ML-r²SCAN predicts that LaPt5 in contact with CdZnTe2(001) has a γ_int of 0.35 J m⁻².
ML-r²SCAN predicts that ScCo in contact with InP(001) has a γ_int of -0.55 J m⁻².
ML-r²SCAN gives LaC2 on Ge(110) a γ_int of -0.19 J m⁻².
ML-r²SCAN gives Gd3Si5 in contact with Ga2AsP(110) a γ_int of -0.12 J m⁻².